Machine-learning estimates, not calculations

1. 4H-carborundum, S_C–Kᵢ complex: ML-HSE binding energy (positive means attraction) for (S_C–Kᵢ)• formed from S_C× + Kᵢ• 0.4 eV
2. rhombohedral lanthanum aluminium oxide in R-3c, Cl_O–K_Al complex: ML-HSE binding energy (positive means attraction) for EF = Ev + Eg/2 0.87 eV
3. ZB gallium monoarsenide, Be_Ga–Cuᵢ complex: ML-estimated HSE binding energy (positive means attraction) for (Be_Ga–Cuᵢ)× formed from Be_Ga′ + Cuᵢ• 0.53 eV
4. beta-gallium sesquioxide, C_O–Mn_Ga complex: ML-HSE binding energy (positive means attraction) for (C_O–Mn_Ga)× formed from C_O× + Mn_Ga× 0.36 eV
5. zinc-blende SiGe, B_Ge–W_Ge complex, ordered alloy: ML-HSE binding energy (positive means attraction) for (B_Ge–W_Ge)• formed from B_Ge′ + W_Ge•• 0.47 eV
6. alpha-beryllium monoxide, C_O–V_Be complex: ML-HSE binding energy (positive means attraction) for (C_O–V_Be)• formed from C_O•• + V_Be′ 5.21 eV
7. monoclinic hafnium(IV) oxide in P2₁/c, N_O–Naᵢ complex: ML-HSE binding energy (positive means attraction) for (N_O–Naᵢ)′′ formed from N_O′ + Naᵢ′ 0.03 eV
8. CuAu-I ordered InGaAs₂, Li_Ga–Te_As complex, ordered alloy: ML-predicted HSE binding energy (positive means attraction) for neutral defects 1.33 eV
9. cubic ceric oxide, Cᵢ–Oᵢ complex: surrogate HSE binding energy (positive means attraction) for (Cᵢ–Oᵢ)•••• formed from Cᵢ•••• + Oᵢ× 0.4 eV
10. rutile titanium(IV) oxide, Re_Ti–Hᵢ complex: estimated HSE binding energy (positive means attraction) for (Re_Ti–Hᵢ)′ formed from Re_Ti′ + Hᵢ× 0.18 eV
11. cubic boron nitride, Re_B–V_N complex: ML-HSE binding energy (positive means attraction) for (Re_B–V_N)′ formed from Re_B× + V_N′ 5.8 eV
12. alpha-quartz silicon(IV) oxide, Ag_Si–Al_Si complex: ML-HSE binding energy (positive means attraction) for neutral defects 1.29 eV
13. HfZrO₄ (hafnium zirconate) in Pc, Sr_Zr–Zr_Hf complex, ordered alloy: ML-HSE binding energy (positive means attraction) for (Sr_Zr–Zr_Hf)• formed from Sr_Zr• + Zr_Hf× 0.15 eV
14. alpha-aluminum(III) oxide in R-3c, P_Al–Fᵢ complex: surrogate HSE binding energy (positive means attraction) for EF = Ev + Eg/2 1.24 eV
15. cubic zinc telluride, Be_Zn–Ga_Zn complex: ML-predicted HSE binding energy (positive means attraction) for (Be_Zn–Ga_Zn)′ formed from Be_Zn× + Ga_Zn′ 0.13 eV
16. 2H-moly disulfide in P6₃/mmc, O_S–Beᵢ complex: ML-estimated HSE binding energy (positive means attraction) for (O_S–Beᵢ)• formed from O_S× + Beᵢ• 0.43 eV
17. cubic diamond (carbon), Be_C–Kᵢ complex: ML-HSE binding energy (positive means attraction) for EF = Ev + Eg/2 3.01 eV
18. Cu2O in Pn-3m, Na on Cu's site next to interstitial vanadium (V, which isn't a vacancy): ML-predicted HSE binding energy (positive means attraction) for neutral defects 0.23 eV
19. MgO (magnesium monoxide) in Fm-3m, Ti_Mg–Zr_Mg complex: ML-estimated HSE binding energy (positive means attraction) for (Ti_Mg–Zr_Mg)•• formed from Ti_Mg• + Zr_Mg• 0.1 eV
20. germanium-I, Ga_Ge–Cᵢ complex: estimated HSE binding energy (positive means attraction) for p-type limit, EF = Ev 0.81 eV
21. rutile tin(IV) oxide, Ge_Sn–Mg_Sn complex: ML-predicted HSE binding energy (positive means attraction) for neutral defects 0.45 eV
22. zinc-blende gallium(III) antimonide in F-43m, Ge_Ga–Si_Ga complex: ML-predicted HSE binding energy (positive means attraction) for (Ge_Ga–Si_Ga)•• formed from Ge_Ga• + Si_Ga• -0.22 eV
23. cubic Y2O3 in Ia-3, P on O's site next to Zr on Y's site: estimated HSE binding energy (positive means attraction) for (P_O–Zr_Y)•• formed from P_O• + Zr_Y• 0.3 eV
24. bixbyite In2O3 in Ia-3, Se on O's site next to interstitial O: estimated HSE binding energy (positive means attraction) for neutral defects 0.55 eV